ML estimates for possibly hypothetical materials (not simulated directly):

Within ML-r2SCANh, the calcium tin sulfide CaSnS3 (P-3m1) is found to have an ε(0) of 12.2.
a-SiO2/a-HfO2 (oxide layer: 75% Ti + 25% Gd) was studied in ML-DFT (r2SCAN) (remark: a learned potential made the glass; this method failed a lab check; the HfO2 is largely crystalline), where its threshold voltage shift equals -0.142 V.
Within ML-DFT (r2SCAN), the (La_Y + Y_La) defect complex in lanthanum yttrium telluride LaYTe2 (P4/mmm) (charge: 0) is found to have an energy required to interchange two atoms on nearby lattice sites of -0.02 eV.
Hf2CaLuO5N (P21) was studied in ML-r2SCANh, where its predicted band gap equals 4.78 eV.